# Output of a DFT surrogate for materials that may not exist (not first-principles results)

an ML model of a learned potential run on amorphous Ge30As18Te20S32 finished: ρ = 4.08 g/cc
an ML model of a learned potential run on amorphous Si40Y33Ta27 oxide finished: ρ = 4.83 g/cc
an ML model of a learned potential run on amorphous 53.3TeO2·44.1TiO2·2.6Ta2O5 finished: ρ = 4.61 g/cc
an ML model of a learned potential run on amorphous Si86Ti10Al4 oxynitride with 35% N finished: ρ = 2.66 g/cc
an ML model of a learned potential run on a-Si23.6Al10.2La5.5O40N20.6 finished: ρ = 3.40 g/cc
an ML model of a learned potential run on amorphous Ga22Sb8Te43S27 finished: ρ = 4.86 g/cc
an ML model of a learned potential run on amorphous Ge14S56Se30 finished: ρ = 2.84 g/cc
an ML model of a learned potential run on amorphous Ge24S76 finished: ρ = 2.27 g/cc
an ML model of a learned potential run on amorphous As88Ta12 oxynitride with 20% N finished: ρ = 4.46 g/cc
an ML model of a learned potential run on amorphous Ge11Si11As12Se66 finished: ρ = 3.69 g/cc
an ML model of a learned potential run on amorphous Al0.56Si0.34Ti0.1O1.474N0.164 finished: ρ = 2.77 g/cc
an ML model of a learned potential run on amorphous Si63La32Ti5 oxynitride with 37% N finished: ρ = 4.16 g/cc
an ML model of a learned potential run on amorphous Ti36Ta25Sr25Si14 oxide finished: ρ = 5.01 g/cc
an ML model of a learned potential run on amorphous Si33As36Sb31 finished: ρ = 4.73 g/cc
an ML model of a learned potential run on amorphous Y50Si44Al6 oxynitride with 26% N finished: ρ = 4.11 g/cc
an ML model of a learned potential run on amorphous Si87La13 oxynitride with 7% N finished: ρ = 2.82 g/cc
an ML model of a learned potential run on amorphous Si0.67Al0.3Sr0.03O1.56N0.173 finished: ρ = 2.53 g/cc
an ML model of a learned potential run on amorphous 75.8SiO2·16.8Al2O3·7.5La2O3 finished: ρ = 2.86 g/cc
an ML model of a learned potential run on amorphous Si0.63Al0.37O1.32N0.33 finished: ρ = 2.61 g/cc
an ML model of a learned potential run on amorphous Ge6As44S50 finished: ρ = 3.17 g/cc
an ML model of a learned potential run on amorphous Sc57Sr34Si9 oxide finished: ρ = 3.94 g/cc
an ML model of a learned potential run on amorphous Ti0.47Si0.39Mg0.14O1.33N0.353 finished: ρ = 3.39 g/cc
an ML model of a learned potential run on amorphous Si0.61Ta0.29Y0.1O1.767N0.218 finished: ρ = 4.14 g/cc
an ML model of a learned potential run on amorphous Al0.37Si0.32Y0.16Ta0.15O1.316N0.329 finished: ρ = 4.17 g/cc
an ML model of a learned potential run on amorphous Ge23Sb28Te39S10 finished: ρ = 5.50 g/cc
an ML model of a learned potential run on amorphous 28.3Y2O3·49.7SiO2·9.7Al2O3·12.4TiO2 finished: ρ = 3.77 g/cc
an ML model of a learned potential run on amorphous Ta40Al39Si21 oxide finished: ρ = 4.62 g/cc
an ML model of a learned potential run on amorphous 57.1SiO2·27.1La2O3·15.7Al2O3 finished: ρ = 4.15 g/cc
an ML model of a learned potential run on amorphous 28.2La2O3·46.2SiO2·25.6SrO finished: ρ = 4.76 g/cc
an ML model of a learned potential run on amorphous 68.1SiO2·23.8SrO·8.1Sc2O3 finished: ρ = 3.00 g/cc
an ML model of a learned potential run on amorphous Ge27Ga4P9Se21Te39 finished: ρ = 4.89 g/cc
an ML model of a learned potential run on amorphous Si49Sc44Al7 oxide finished: ρ = 2.90 g/cc